Predictions of a model fitted to DFT for possibly hypothetical materials (not simulated directly):

Task: estimate the ML-r2SCAN+rVV10 result for Ca2RhAs2 (No. 12).
Answer: reflectance at the dip 34.4 %

Task: estimate the ML-DFT (r2SCAN) result for Pt3Zn4 (No. 166).
Answer: reflectance at the dip 50.9 %